Estimates, from a fitted model

# ML-estimated band gap energy [eV]; ML-estimated dielectric constant; ML-estimated highest optical phonon frequency [wavenumbers]
SrCu2PbS4, 1.4 14.6 331
Ge0.75Si2.25Bi3O10.5, 4.1 19.2 1040
Sn0.45Ca0.55Se, 1.1 34.5 193
In2SbTe4, 0.75 58 183
Bi2Mo0.9W0.1O6, 2.6 43.5 923
Mo3B9Se22 (P-3), 1.6 8.0 795
Sr2MnCu2Se2S2, 1.8 15.1 314
Cs2Se, 3.3 7.3 102